Approximate values from a learned model for materials that may not exist (not calculations).

Calculations on W(110)/Sr-terminated SrVO3(001) (cubic perovskite structure) with ML-r2SCAN+rVV10 (remark: this method failed a lab check) yield a work of separation of 1.4 J/m².